| Crystal | Symmetry | System | Method | Remark | Result |
|---|---|---|---|---|---|
| V(110) deposited on CeO₂(110) (fluorite structure) | - | - | ML-r2SCAN+rVV10 with HSE06 band edges | - | Ec − EF at the interface 0.5 eV |
| (ZrO₂)₀.₅₁(TiO₂)₀.₂₅(MgO)₀.₂₄ glass | - | - | ML-r2SCAN+rVV10 | a learned potential made the glass | formation energy -3.4 eV/atom |
| stack of two InOI monolayers | - | - | ML-r2SCAN+rVV10 | this method failed a lab check | work of adhesion 0.23 J/m2 |
| Hf5Sn3 on c-BN(110) | - | - | ML-r2SCAN with HSE06 band edges | this method failed a lab check | Ec − EF at the interface 3.0 eV |
| Zr₇In₅B₃Au₅ | Cmcm, no. 63 | - | ML-PBEsol | - | room-temperature resistivity 62 μΩ·cm |
| Ca₂TiO₄ | I4/mmm, no. 139 | oxygen vacancy (V_O), under the most favorable growth conditions for the defect | ML-r2SCAN with HSE06 band edges | further charges may be stable | formation energy with the Fermi level at midgap -2.6 eV |
| Ca₄Sb₂O(001) (I4/mmm) covered by LuTaO₄(010) (P2/c) | - | - | ML-r2SCAN+rVV10 | this method failed a lab check | interfacial work of separation 0.7 J/m2 |
| RuIrO5 | Cc | - | ML-r2SCAN+rVV10 | - | enthalpy of formation -0.9 eV/atom |
| Cd₅V₂O₁₀ | P2₁/c, no. 14 | (11-3) facet | ML-r2SCAN+U | - | E_vac − E_VBM 6.5 eV |
| C6H4N6O8Pb3 | C2/c | - | ML-r2SCAN+rVV10 | - | shear modulus G 16 GPa |
| Au | Fm-3m | dilute Si solute | ML-r2SCAN | - | solution energy relative to the elemental solute 1.0 eV |
| Zr₃C₂ | Fddd, no. 70 | (010) facet | ML-r2SCAN | - | work function φ 3.3 eV |
| Gd₂O₂Te (gadolinium oxytelluride) | I4/mmm, no. 139 | - | ML-r2SCAN | - | static k value 25 |
| V₂W₂O₁₁ | P2₁/c, no. 14 | - | ML-r2SCAN+U | - | electron band mass 0.8 m_0 |
| Y2PtZn7 | P-4m2 | - | ML-r2SCAN | - | enthalpy of formation -0.5 eV/atom |
| Rb₂Li₃GaO₄ | P2₁/c, no. 14 | - | ML-r2SCAN | - | shear modulus G 31 GPa |